Calculated results with some random noise added

Task: estimate the approximate HSE06 result for a complex of a Cl atom occupying an O site and F on the O site in corundum (Al2O3).
Answer: position of the +2/0 level above the VBM 6.51 eV

Q: What does approximate HSE06 give for the In_Hf-Mg_Hf complex in monoclinic HfO2 in P21/c?
A: The binding energy (positive if they attract) (In_Hf(-1) + Mg_Hf(-2) → In_Hf–Mg_Hf(-3)) is 0.17 eV.

Q: What does approximate HSE06 give for the Be_B-H_i pair in BN in F-43m?
A: The neutral-state association energy is 5.66 eV.

Task: estimate the approximate HSE06 result for La in place of one Hf atom next to a H interstitial in Hf0.5Zr0.5O2 in hafnia's polar orthorhombic form, with Hf and Zr in alternate (001) planes.
Answer: (0/-2) level measured from the valence band maximum 3.66 eV

Q: What does approximate r2SCAN give for H(i)^+1 in SiO2 in P3221 (α-quartz)?
A: The rate-limiting migration barrier (along [0 0 1]) is 0.03 eV.

Q: What does approximate r2SCAN give for Au in interstitial configuration carrying total charge +1 in rock-salt MgO?
A: The hopping barrier for long-range diffusion (in all three dimensions) is 0.71 eV.

Task: estimate the approximate HSE06 result for magnesium on the scandium site in C-type Sc2O3.
Answer: position of the 0/-1 level above the VBM 0.45 eV

Q: What does approximate HSE06 give for Si in place of one Zr atom beside a Cl_O substitution in monoclinic ZrO2 (remark: the host may rearrange around Cl_O–Si_Zr(+3))?
A: The complex binding energy, Cl_O(+2) + Si_Zr(+1) → Cl_O–Si_Zr(+3) is 1.43 eV.

Q: What does approximate HSE06 give for a Ca atom occupying an Al site next to a Mg_Al substitution in wurtzite AlN?
A: The charge-conserving binding energy for Ca_Al(-1) + Mg_Al(-1) → Ca_Al–Mg_Al(-2) is -0.6 eV.

Q: What does approximate HSE06 give for B replacing a Si atom next to In at a Si site in silicon?
A: The defect-pair binding energy for B_Si(-1) + In_Si(0) → B_Si–In_Si(-1) is 0.5 eV.

Q: What does approximate HSE06 give for substitutional sulfur on the phosphorus sublattice next to a H_i interstitial in zinc-blende GaP?
A: The Fermi-level-dependent binding energy at mid-gap is 0.8 eV.

Q: What does approximate HSE06 give for one Ge atom in place of a host Y atom in the first coordination shell of one F atom in place of a host O atom in cubic Y2O3 in Ia-3?
A: The transition level above valence band (+2/0) is 3.56 eV.

Q: What does approximate HSE06 give for tin on the gallium site next to zinc at a gallium site in β-Ga2O3 in C2/m?
A: The +2/+1 level relative to the VBM is 0.71 eV.

Q: What does approximate r2SCAN give for the interstitial Ti atom in the +2 charge state in YOF (rhombohedral, unpaired electrons: 2) (remark: 1 of the search's elastic bands or relaxations gave no result, which could hide a lower path; r2SCAN's barrier changed by +0.44 eV from the smaller supercell to the larger, so it may not be converged in the cell's size; In r2SCAN the search met a form with two or more host atoms on other elements' sites, 3.8 eV under the path's top)?
A: The migration barrier (within the (0 0 1) plane) is 4.79 eV.

Q: What does approximate HSE06 give for a vacant In site in the first coordination shell of Sn occupying one In site in crystalline InGaZnO4, with Ga and Zn ordered in rows (remark: the host may rearrange around Sn_In–v_In(+1))?
A: The transition level above valence band (+1/-1) is 0.87 eV.

Task: estimate the approximate HSE06 result for the Al_Si-V_Si complex in 4H-SiC (remark: Al_Si–v_Si(0) can rearrange into a lower defect; Al_Si–v_Si can rearrange into a lower defect; v_Si can rearrange into a lower defect).
Answer: charge-neutral pair binding energy 0.02 eV